The numbers that follow are not calculations or measurements: all are machine-learned estimates of what the specified method would give. Some random noise has been added.

Turning to a pair of adjacent defects in C (Fd-3m) comprising substitutional Y and B on the C sublattice (remark: all defects neutral), the ML-HSE06 defect-defect binding energy amounts to 2.69 eV.
Result for Ti at an interstitial site added to a complex of one vacancy and two Ga on adjoining lattice sites in silicon (remark: all defects neutral), ML-HSE06 level, stepwise interstitial binding energy: 2.35 eV.
If you need the solute segregation energy (energy with the dopant at its preferred interface site less that with it in the semiconductor) for an interface between amorphous Zr0.9Al0.1O1.95 and Si(001) containing B at an interstitial site (remark: an idealized interface; a learned potential made the glass), ML-r2SCAN gives -2.33 eV.
Method: ML-r2SCAN+rVV10; property: interfacial work of separation; structure: a layer of Sb(0001) on a substrate of Si-ended FeSi-type CoSi(111) with O at 1.22 monolayer coverage sandwiched between them (remark: this method has passed no lab check, and failed one on pairs that react); value: 0.9 J/m2.
ML-HSE06 puts the pair binding energy (neutral charge states, negative if unbound) for Ge occupying one Zn site as a nearest neighbour of the Al interstitial in ZnTe at 1.25 eV.
Modelling S substituting for Ge immediately neighbouring the Ta-on-Ge substitution in germanium with ML-HSE06, one finds that the complex binding energy (sum of the two neutral formation energies minus that of the neutral pair) is 1.6 eV.
For reference, the ML-HSE06 sequential binding energy (energy with which the preformed neutral cluster holds one further neutral interstitial) for one Na atom in an interstitial position added to a single InV defect in Ge is about 1.85 eV.
In this work, the pair binding energy for the B-on-W substitution and the Se monovacancy side by side in WSe2 (P63/mmc) (remark: all defects neutral) at the ML-HSE06 level is 1.2 eV.
Applied to the first-neighbour pair formed by substitutional Ta on the Ge site and a single Li interstitial in Ge, ML-HSE06 gives the pair binding energy (energy of the isolated neutral defects minus that of the neutral pair) as 0.5 eV.
